CrCoPN (P3m1, No. 156), neutral Cr vacancy (V$_{Cr}$), Cr-rich growth conditions
functional: ML-DFT-r2SCAN
formation energy: 2.25 eV

glassy Cu$_{40}$Ta$_{60}$
functional: ML-DFT-r2SCAN
remark: a learned potential made the glass; the modulus is about 15% above a fully relaxed glass's
Young's modulus: 128 GPa

V$_{2}$Be$_{3}$Zn(11$\bar{2}$3) surface (P6$_{3}$/mmc, No. 194)
functional: ML-DFT-PBEsol
surface energy: 3.00 J/m2

glassy Zr$_{77}$La$_{20}$Si$_{3}$
functional: ML-r2SCAN+rVV10
remark: a learned potential made the glass
density: 6.38 g/cm³

interface between crystalline CuTa and ZrO$_{2}$
functional: ML-DFT-r2SCAN
remark: a learned potential made the glass
unrelaxed work of separation: 3.41 J/m²

Ta(110) on top of CaCO$_{3}$(10$\bar{1}$4)
functional: ML-r2SCAN+rVV10
remark: this method failed a lab check
work of separation: 0.95 J/m²

Li$_{3}$Pt$_{6}$Al (Cmmm, No. 65)
functional: ML-DFT-r2SCAN
predicted band gap: 0.00 eV

AgCu$_{2}$PS$_{4}$ (Pmn2$_{1}$, No. 31), Mg atom occupying a Cu lattice site (Mg$_{Cu}$)
functional: an ML model of the study of a defect (r2SCAN, against HSE06's band edges)
remark: further charges may be stable
defect's formation energy in mid-gap, under the growth that favours it: 1.27 eV

CsY$_{2}$Zr$_{2}$NbN$_{6}$ (P$\bar{3}$m1, No. 164)
functional: ML-r2SCAN+rVV10
predicted band gap: 0.00 eV

C7H11NO4 (P21)
functional: ML-r2SCAN+rVV10
predicted band gap: 4.79 eV

film of hexagonal BaAg$_{5}$(11$\bar{2}$1) on cubic CrN(100)
functional: ML-r2SCAN+rVV10 with HSE06 band edges
remark: this method failed a lab check
electron barrier: 0.43 eV

ordered Mg$_{0.2}$Cd$_{0.8}$S (I$\bar{4}$, No. 82), Cl atom occupying a S lattice site (Cl$_{S}$)
functional: ML-r2SCAN with HSE06 band edges
remark: further charges may be stable
transition level above valence band (+1/0): 2.55 eV

CuPd(110) on top of BaSO$_{4}$(001)
functional: ML-r2SCAN+rVV10 with HSE06 band edges
electron barrier: 4.41 eV

Si$_{0.595}$Al$_{0.405}$O$_{1.22}$N$_{0.39}$ glass
functional: ML-DFT-r2SCAN
remark: a learned potential made the glass
formation energy: -2.47 eV/atom

ordered ZnAs$_{0.5}$P$_{0.5}$ (Pca2$_{1}$, No. 29)
functional: ML-DFT-r2SCAN
formation energy: -0.21 eV/atom

trigonal TiTe$_{2}$(0001)/monoclinic ZnAs$_{2}$(100) stack
functional: ML-r2SCAN+rVV10
remark: this method failed a lab check
work of separation: 0.36 J/m²

Te$_{52}$S$_{32}$Al$_{16}$ glass
functional: ML-r2SCAN+rVV10
remark: a learned potential made the glass
formation energy: -0.32 eV/atom

Y3AlO6 (Cmc21), N on O's site
functional: ML-r2SCAN with HSE06 band edges
remark: further charges may be stable
transition level above valence band (0/-1): 2.21 eV

AgSeS$_{2}$O$_{8}$(131) surface (C2/m, No. 12), from the bulk band edges
functional: ML-DFT-HSE06
ionization potential: 8.13 eV

Ca5TeS4 (C2/m), Te vacancy
functional: ML-DFT-HSE06
remark: further charges may be stable
transition level above valence band (+1/0): 2.01 eV

film of cubic Ca(110) on rhombohedral Ca$_{2}$AsI(0001)
functional: ML-r2SCAN+rVV10 with HSE06 band edges
remark: this method failed a lab check
electron barrier: 0.53 eV

CaIrB (P$\bar{6}$m2, No. 187)
functional: ML-DFT-r2SCAN
bulk modulus: 106 GPa

cubic NaBr(100)/cubic CaF$_{2}$(110) heterojunction
functional: ML-r2SCAN+rVV10 with HSE06 band edges
valence offset (film less substrate): 3.07 eV

MgPtAl (P-62m), Al and Mg on each other's sites, charge: 0
functional: ML-DFT-r2SCAN
energy to exchange two nearby atoms: 0.65 eV